These calculated values have been blurred a little, so none is exact

crystal	space group	case	functional	remark	result
monoclinic ZrO2	P21/c	C on O's site next to La on Zr's site	approximate DFT-HSE06	the host may rearrange around C_O–La_Zr(+5); C_O–La_Zr(+5) may not be converged; C_O(+6) may not be converged; the host may rearrange around La_Zr(+2)	pairing energy (Fermi level at the host's own trapped hole's level, positive if bound) 0.98 eV
α-quartz SiO2	P3221	Al on Si's site next to interstitial K	approximate DFT-HSE06	-	pairing energy (neutral defects, positive if bound) 7.19 eV
zinc-blende InP	-	complex formed by a Cd-for-In substitution and a Mg-for-In substitution (Cd_In–Mg_In)	approximate DFT-HSE06	-	pairing energy (n-type limit, EF = Ec, positive if bound) -0.33 eV
cubic GaAs	-	complex formed by a Cu-for-Ga substitution and an In-for-Ga substitution (Cu_Ga–In_Ga)	approximate DFT-HSE06	-	pairing energy (Cu_Ga′ + In_Ga^{×} → (Cu_Ga-In_Ga)′, positive if bound) 0.73 eV
4H-SiC	P6_3mc	complex formed by a Mg-for-Si substitution and a Sc-for-Si substitution (Mg_Si–Sc_Si)	approximate DFT-HSE06	-	pairing energy (Mg_Si^{•} + Sc_Si^{×} → (Mg_Si-Sc_Si)^{•}, positive if bound) 0.21 eV
wurtzite GaN	P63mc	Mg on Ga's site next to a vacancy of N	approximate DFT-HSE06	-	pairing energy (neutral defects, positive if bound) 4.34 eV
ferroelectric orthorhombic HfO2	-	complex formed by a Mg-for-Hf substitution and a N-for-O substitution (Mg_Hf–N_O)	approximate DFT-HSE06	the host may rearrange around Mg_Hf–N_O(0); the host may rearrange around Mg_Hf(0)	pairing energy (neutral defects, positive if bound) 2.38 eV